Machine-learning estimates, not calculations

{"formula": "rhombohedral LaAlO3", "sg": "R-3c", "case": "C at the O position complexed with F at the O position (C_{O}–F_{O})", "xc": "estimated HSE06", "E_bind (C_{O}^1- + F_{O}^1+ → (C_{O}-F_{O})^0, positive if bound) [eV]": 0.31}
{"formula": "anatase TiO2", "case": "vacancy on the O sublattice complexed with a Na interstitial (V_{O}–Na_{i})", "xc": "estimated HSE06", "E_bind (V_{O}^2+ + Na_{i}^1+ → (V_{O}-Na_{i})^3+, positive if bound) [eV]": -0.14}
{"formula": "beta-Ga2O3", "sg": "C2/m", "case": "Ba at the Ga position complexed with Re at the Ga position (Ba_{Ga}–Re_{Ga})", "xc": "ML-HSE06", "remark": "shallow levels aren't counted", "transition level ε(3+/2+) measured from the VBM [eV]": 0.92}
{"formula": "orthorhombic HfO2 (hafnium oxide)", "sg": "Pca2_1", "case": "P at the O position complexed with a Co interstitial (P_{O}–Co_{i})", "xc": "ML-HSE06", "E_bind (P_{O}^1- + Co_{i}^3- → (P_{O}-Co_{i})^4-, positive if bound) [eV]": 0.35}
{"formula": "tetragonal SrTiO3", "sg": "I4/mcm", "case": "B at the Ti position complexed with Mo at the Ti position (B_{Ti}–Mo_{Ti})", "xc": "ML-predicted HSE06", "E_bind (neutral defects, positive if bound) [eV]": 2.58}
{"formula": "zircon-type HfSiO4", "case": "Fe at the Si position complexed with P at the Si position (Fe_{Si}–P_{Si})", "xc": "ML-HSE06", "E_bind (Fe_{Si}^2- + P_{Si}^1+ → (Fe_{Si}-P_{Si})^1-, positive if bound) [eV]": 0.74}
{"formula": "Si", "case": "Au substitutional complexed with a Ni interstitial (Au_{Si}–Ni_{i})", "xc": "ML-HSE06", "remark": "shallow levels aren't counted", "transition level ε(0/1-) measured from the VBM [eV]": 0.61}
{"formula": "alpha-Al2O3", "sg": "R-3c", "case": "Mo on Al's site next to interstitial Mn", "xc": "ML-estimated HSE06", "remark": "shallow levels aren't counted", "transition level ε(5+/4+) measured from the VBM [eV]": 0.88}
{"formula": "rutile GeO2", "sg": "P42/mnm", "case": "C on O's site next to Ge on O's site", "xc": "surrogate HSE06", "remark": "shallow levels aren't counted", "transition level ε(2+/1+) measured down from the CBM [eV]": 1.28}
{"formula": "ZnO (zinc oxide)", "case": "Ta at the Zn position complexed with Ti at the Zn position (Ta_{Zn}–Ti_{Zn})", "xc": "estimated HSE06", "remark": "shallow levels aren't counted", "transition level ε(4+/3+) measured from the VBM [eV]": 1.36}
{"formula": "ZrSiO4", "sg": "I41/amd", "case": "Sc on Zr's site next to Ti on Zr's site", "xc": "surrogate HSE06", "remark": "shallow levels aren't counted", "transition level ε(0/1-) measured down from the CBM [eV]": 5.89}
{"formula": "sphalerite (ZnS)", "case": "Sn at the Zn position complexed with a vacancy on the S sublattice (Sn_{Zn}–V_{S})", "xc": "surrogate HSE06", "E_bind (Sn_{Zn}^2+ + V_{S}^0 → (Sn_{Zn}-V_{S})^2+, positive if bound) [eV]": 1.52}